# ML estimates for known or invented materials (not first-principles results)

Pt₅GeTe(113) surface (space group P4/mmm, tetragonal)
functional: ML-DFT (r2SCAN)
E_vac − EF: 4.90 eV

HfMgCu₂O₄ (space group Pnnm, orthorhombic)
functional: ML-DFT (r2SCAN)
bulk modulus B0: 133 GPa

Pd₅Zn₂₈Ca₂ (space group I4/mmm, tetragonal)
functional: ML-DFT (r2SCAN)
bulk modulus B0: 99 GPa

glassy Si₀.₈₂N₀.₁₃H₀.₀₅ (density 2.368 g/cm³)
functional: ML-DFT (r2SCAN)
remark: a learned potential made the glass
εs: 16.2